{"formula": "Li2CuN", "sg": "P-3m1", "case": "(0001) surface", "xc": "ML-DFT-r2SCAN", "WF [eV]": 2.54}
{"formula": "monoclinic LiZn8GaSe2S8", "sg": "P2/m, No. 10", "xc": "ML-DFT-r2SCAN", "ε∞ (r2SCAN)": 5.38}
{"formula": "MgAl4ZnSe8", "sg": "P1", "xc": "ML-r2SCAN+rVV10", "average LTC at 300 K excluding isotope scattering, from r2SCAN Boltzmann transport calculations [W/m-K]": 6.9}
{"formula": "tetragonal TiTa14Cd", "sg": "P4/mmm, No. 123", "xc": "ML-DFT-r2SCAN", "E_f [eV atom⁻¹]": 0.07}
{"formula": "Sr3CrRhO6", "sg": "R-3c", "xc": "ML-DFT-HSE06", "high-frequency dielectric constant ε∞": 4.39}
{"formula": "1L-TiS3 on a Sn(100) electrode", "xc": "ML-r2SCAN+rVV10", "Wad (unrelaxed) [J m-2]": 0.43}
{"formula": "ScGe on H-terminated diamond(110)", "xc": "ML-DFT-r2SCAN", "specific interface energy γi [J m-2]": 0.31}
{"formula": "rhombohedral Lu3ScSe6(11-20) surface", "sg": "R3, No. 146", "xc": "ML-DFT-r2SCAN", "surface energy σ [J m-2]": 0.67}
{"formula": "tetragonal LaCoNiAs2", "sg": "P4/nmm, No. 129", "xc": "ML-DFT-r2SCAN", "predicted VBM–CBM gap [eV]": 0.00}
{"formula": "GaSb(110)/ScPt(110) interface", "xc": "ML-r2SCAN+rVV10", "remark": "this method failed a lab check", "interface separation energy [J m-2]": 1.64}
{"formula": "hexagonal Ca5P3F", "sg": "P63/mcm, No. 193", "xc": "ML-DFT-r2SCAN", "CBM effective mass [m0]": 1.17}
{"formula": "amorphous TiO2 on 4H-SiC", "xc": "ML-r2SCAN with hybrid band edges", "remark": "a learned potential made the glass; this method failed a lab check", "conduction band offset (barrier for electrons) [eV]": -0.44}
{"formula": "HfAuGaSiTe4", "sg": "I-4", "case": "temperature: 300", "xc": "ML-DFT-r2SCAN", "average LTC at 300 K excluding isotope scattering, from r2SCAN Boltzmann transport calculations [W/m-K]": 0.69}
{"formula": "orthorhombic MgNb2O6", "sg": "Pbcn, No. 60", "case": "carbon substitutional on oxygen", "xc": "ML-DFT-HSE06", "remark": "further charges may be stable", "E(0/-1) - E_VBM [eV]": 3.17}
{"formula": "orthorhombic PrGaO3", "xc": "ML-DFT-r2SCAN", "direction-averaged coefficient of linear thermal expansion (CLTE) at 300 K [ppm/K]": 8.4}
{"formula": "amorphous Al53Mg41Ti6 oxide", "xc": "an ML model of a learned potential", "density [g/cm^3]": 2.93}
{"formula": "amorphous Sb87Sc13 oxide", "xc": "ML-DFT-r2SCAN", "remark": "a learned potential made the glass", "form. energy [eV atom⁻¹]": -1.96}
{"formula": "Sr3Y2TiNiO5F8", "sg": "P-1", "xc": "ML-r2SCAN, quasi-harmonic to first order", "average linear CTE at 300 K (r2SCAN) [ppm/K]": 14.8}
{"formula": "interface of Ge0.59375Si0.40625 with Ge0.28125Si0.71875 on Si0.25Ge0.75(001)", "xc": "ML-HSE06 + SOC", "remark": "this method failed a lab check", "VBM of the first layer relative to the second layer [eV]": 0.16}
{"formula": "Ru(0001) on a Mo2N(001) substrate", "xc": "ML-r2SCAN+rVV10", "remark": "this method failed a lab check", "work of interfacial separation per unit area [J m-2]": 4.22}
{"formula": "Y2MgSe4", "sg": "Fd-3m", "case": "Br on Se's site, in the growth that favours it most", "xc": "ML-r2SCAN+rVV10 with HSE06 band edges", "remark": "further charges may be stable", "formation energy with the Fermi level at midgap [eV]": -0.52}
{"formula": "monoclinic CoAlF5", "sg": "C2/m, No. 12", "xc": "ML-r2SCAN+U+rVV10", "modulus of rigidity (G) [GPa]": 46.0}
{"formula": "BeO(10-10) covered by CaS(100)", "xc": "ML-r2SCAN+rVV10 with HSE06 band edges", "VBM of the film relative to the substrate [eV]": 2.66}
{"formula": "C8H5InNO2S", "sg": "P-1", "xc": "ML-r2SCAN+rVV10", "CBM effective mass [m0]": 5.5}